Rough figures, taken from calculations and perturbed at random.

The transition level above valence band (+2/+1) that approximate hybrid DFT (HSE06) assigns to niobium at the hafnium position neighboring fluorine at the oxygen position in monoclinic HfO2 (P21/c) is about 3.4 eV.
Going by approximate hybrid DFT (HSE06), the transition level above valence band (+2/+1) for phosphorus at the nitrogen position neighboring manganese at the gallium position in wurtzite GaN should be about 0.70 eV.
The table lists the approximate r2SCAN (VASP, on a learned potential's structure, coarse mesh) segregation energy per defect for a Σ11(113) grain boundary in rhodium with hydrogen occupying interstitial position 1 as about 0.15 eV.
Question: For migration of the fluorine interstitial in zinc blende ZnTe (-1 charge state), what is the migration barrier (in all three dimensions) in approximate hybrid DFT (HSE06)? Answer: 1.0 eV.
Property: free energy of segregation to grain boundaries; system: the Al(I) alloy at 500 K; approximate DFT (r2SCAN) value: -1.72 eV.
The table lists the approximate hybrid DFT (HSE06) binding energy (positive if they attract) (between neutral defects) for a vacancy neighboring substitutional gallium in diamond cubic Si (Fd-3m) as 1.63 eV.
Modelling β-AlGaO3/β-(AlxGa1−x)2O3 (x = 0.625) on β-Al1.25Ga0.75O3(−201) (remark: this method failed a lab check: barrier for holes) with approximate dielectric-dependent hybrid+SOC, one finds that the hole barrier from the first layer into the second is about 0.1 eV.
